Estimated by a model fitted to DFT

We ran estimated r2SCAN on migration of the Ru interstitial in cubic SiC (space group F4̄3m, cubic) (3C, 1+ charge state) and found that its migration barrier is 2.1 eV. When migration of the Zn interstitial in cubic Si (space group Fd3̄m, cubic) (diamond-cubic, 1+ charge state) is calculated with ML-r2SCAN, the migration barrier is 0.41 eV. We ran ML-r2SCAN on In migration by the vacancy mechanism in ZrO2 (space group P42/nmc) (tetragonal, on Zr's site, paired with a vacancy of Zr, charge -5) and found that its migration barrier is 2.7 eV.